LiSr4SbS3 (space group P6_3/mmc, No. 194)
functional: ML-r2SCAN+rVV10
bulk elastic modulus: 46 GPa

W3N/a-ZrO2 interface
functional: ML-r2SCAN
remark: a learned potential made the glass; this method failed a lab check
EWF: 4.0 eV

Nb3Ba/a-Al2O3 interface
functional: ML-r2SCAN
remark: a learned potential made the glass; this method failed a lab check
EWF: 3.3 eV

CeNb3Cu25Si3 (cerium niobium copper silicide) (space group P4/mmm, No. 123)
functional: ML-r2SCAN
intraband plasma frequency: 2.9 eV